At the ML-HSE06 with spin-orbit coupling where it matters, over all directions level, Ba<sub>8</sub>Bi<sub>4</sub>O<sub>17</sub> [No. 8] shows an effective mass of electrons of 0.9 m_e.

According to ML-DFT-r2SCAN, ordered In<sub>0.2</sub>Al<sub>0.8</sub>As (101) [No. 82] has an E<sub>surf</sub> of 0.9 J/m².

At the ML-DFT-HSE06 level, Ca<sub>2</sub>MgB<sub>6</sub>O<sub>12</sub> (10-11) [No. 148] (from the bulk band edges) shows an ionization energy of 8.6 eV.

According to ML-DFT-r2SCAN, ErTaC<sub>2</sub> (10-14) [No. 166] has an E<sub>surf</sub> of 1.4 J/m².

According to ML-r²SCAN+rVV10 with HSE06 band edges, monolayer MoSi<sub>2</sub>N<sub>4</sub> contacted by Al(110) (remark: this method failed a lab check) has a φ<sub>Bn</sub> of 0.2 eV.

According to ML-r²SCAN+rVV10, orthorhombic Pd<sub>3</sub>B(001)/tetragonal LaCuOSe(101) (remark: this method failed a lab check) has an ideal work of separation (W<sub>sep</sub>) of 1.5 J/m².

At the ML-r²SCAN, quasi-harmonic to first order level, Th<sub>2</sub>C<sub>2</sub>Sn [No. 15] shows a r²SCAN orientation-averaged coefficient of linear thermal expansion at 300 K of 7 ×10⁻⁶ K⁻¹.

According to ML-DFT-HSE06, BaIn<sub>2</sub>Se<sub>4</sub> [No. 70] has a predicted E<sub>g</sub> of 2.7 eV.

According to ML-r²SCAN+rVV10, Cu2PSe3 [P21/c] has a modulus of elasticity in shear of 19 GPa.

According to ML-r²SCAN+rVV10 with HSE06 band edges, R-3m YOF(0001) on I23 Bi12GeO20(110) has a hole barrier from the film into the substrate of -0.9 eV.

At the ML-DFT-r2SCAN level, YZn<sub>2</sub>MoO<sub>6</sub> [No. 2] (temperature: 300) shows a Tr(κ<sub>L</sub>)/3 of the isotopically pure material at 300 K (BTE, r2SCAN functional) of 3 W/mK.

According to ML-r²SCAN+rVV10 with HSE06 band edges, WC-type MoP(10-10) deposited on orthorhombic RuAs<sub>2</sub>(101), fit 2 (remark: this method failed a lab check) has a φ<sub>Bn</sub> of 0.4 eV.

According to an ML model of a dielectric-dependent hybrid + spin-orbit coupling, CaSnO3/Y0.5Bi0.5Al0.25Sc0.75O3 on PbHfO3(001) (remark: this method failed a lab check) has an electron barrier from the first layer into the second layer of 1.1 eV.

According to ML-r²SCAN+rVV10 with HSE06 band edges, orthorhombic ZrSi(001) deposited on cubic BaS(100) (remark: this method failed a lab check) has a φ<sub>Bn</sub> of 0.5 eV.

At the ML-r²SCAN+rVV10 level, CsCl-type NdCd(111)/cubic ScPd<sub>3</sub>(111) (remark: this method failed a lab check) shows an ideal work of separation (W<sub>sep</sub>) of 2.7 J/m².

According to ML-DFT-r2SCAN, Y in an hcp Co matrix (T = 500 K) has a grain boundary segregation free energy of -1.4 eV.

According to ML-DFT-r2SCAN, SrAs<sub>2</sub>O<sub>6</sub> [No. 193] (remark: without LO-TO splitting) has a top zone-centre optical mode of 763 cm-1.

According to ML-r²SCAN and r²SCAN+rVV10, Rb<sub>3</sub>ScS<sub>3</sub> [No. 198] has a static dielectric constant of 7.

At the ML-r²SCAN with HSE06's shift level, amorphous aluminum hafnium zirconium oxynitride (Hf/(Al+Hf+Zr) = 0.41, Zr/(Al+Hf+Zr) = 0.14, N/(N+O) = 0.3) (remark: a learned potential made the glass; this method failed a lab check) shows a predicted Tauc-plot optical bandgap of 3.9 eV.

According to ML-r²SCAN+rVV10 with HSE06 band edges, Ru(0001) on ZrO2-ended BaZrO3(001) (cubic perovskite structure) has a φ<sub>Bn</sub> of 1.8 eV.

At the ML-DFT-r2SCAN level, BaNi<sub>3</sub> [No. 166] shows a compression modulus of 74 GPa.

At the ML-DD-r²SCANH level, Ge<sub>2</sub>P<sub>2</sub>S<sub>6</sub> [No. 14] shows a predicted E<sub>g</sub> of 3.2 eV.

At the ML-DFT-r2SCAN level, B in Ni at 400 K shows a grain boundary segregation free energy of -1.6 eV.

According to ML-r²SCAN+rVV10, amorphous Si50Mg30Ge20 oxide (remark: a learned potential made the glass) has an elastic modulus of 78 GPa.

At the ML-r²SCAN+rVV10 with HSE06 band edges level, Sb on Te's site in BaTe3 [P-421m] (in the growth that favours it most) (remark: further charges may be stable) shows a defect formation energy at mid-gap of 0.7 eV.

At the ML-DFT-r2SCAN level, Bi<sub>3</sub>TaO<sub>7</sub> [No. 63] shows a compression modulus of 124 GPa.

According to ML-DFT-r2SCAN, Li<sub>2</sub>CdI<sub>4</sub> [No. 82] has a compression modulus of 12 GPa.

At the ML-r²SCAN+U+rVV10 level, KRa2Ni2F9 [R3m] shows a hole effective mass m<sub>p</sub>* of 13 m_e.

According to ML-DFT-r2SCAN, Al<sub>3</sub>Cd on a-SiO<sub>2</sub> (remark: a learned potential made the glass) has an ideal work of separation with unrelaxed surfaces of 0.6 J/m².

At the ML-DFT-r2SCAN level, TiRu on SiGe(110) shows an interface energy per unit area of 0.9 J/m².

According to ML-r²SCAN on a learned potential's paths, O hopping between interstitial positions in Na<sub>3</sub>Zr<sub>4</sub>Ga<sub>4</sub>AuO<sub>16</sub> [No. 166] (path: the easiest) has a migration energy ΔE<sub>m</sub> of 1.3 eV.

At the ML-RPBE level, Ir<sub>3</sub>Pt<sub>19</sub>Cu<sub>2</sub>Si<sub>12</sub> (201) [No. 111] shows a RPBE ΔE<sub>ads</sub>(*C) of 2.7 eV.